Values estimated by a neural network (not simulated directly)

crystal & space group & case & theory & result \\
\hline
(041) orthorhombic intermetallic LaRh$_6$In$_5$ surface & Cmmm, #65 & - & ML-RPBE & E$_{ads}$ of OH (RPBE) -0.34 eV \\
ScPd3 & P63/mmc & (10-11) surface & ML-BEEF-vdW, on RPBE's structures & BEEF-vdW hydrogen adsorption energy E$_{ads}$ -0.49 eV \\
LaPt2Ge & Pnma & (201) surface & ML-RPBE & DFT (RPBE) adsorption energy for H* -0.31 eV \\
(010) orthorhombic intermetallic Sm$_3$Mn surface & Pnma, #62 & - & ML-RPBE & DFT (RPBE) adsorption energy for H* -0.79 eV \\
(10$\bar{1}$0) hexagonal intermetallic YCo$_2$Zn$_3$ surface & P6/mmm, #191 & - & an ML model of the study of adsorption in HSE06 (starting from r²SCAN's structures) & adsorption energy E$_{ads}$ of S at the HSE06 level -2.81 eV \\
(110) tetragonal intermetallic LaRhPt$_2$ surface & I4/m, #87 & - & ML-RPBE & DFT (RPBE) adsorption energy for C* 2.13 eV \\
(001) tetragonal RbBaRh$_2$Nb$_3$O$_9$ surface & P4mm, #99 & - & ML-r2SCAN & energy of sulfur adsorption with the regularized-restored SCAN (r²SCAN) functional -0.63 eV \\
PbPr2Se4 & I-42d & (102) surface & ML-RPBE & E$_{ads}$ of CO (RPBE) -0.28 eV \\